Surrogate-model predictions

crystal  symmetry  system  theory  remark  result
rutile tin(IV) oxide  -  V_O-mediated I_O diffusion, charge state +3  ML-r²SCAN  -  migration barrier 2.46 eV
bixbyite In2O3  Ia-3  Br on O's site next to F on O's site  surrogate HSE06  -  association energy for Fermi level in the middle of the gap (positive means attraction) -0.21 eV
alpha-quartz germanium(IV) oxide  #152  (W_Ge + V_O) complex  ML-estimated HSE06  shallow levels aren't counted  acceptor ionization energy (0/-) 5.43 eV
wurtzite beryllium monoxide  #186  (S_O + Si_O) complex  estimated HSE06  -  association energy for (S_O-Si_O)′ from S_O^× + Si_O′ (positive means attraction) 0.82 eV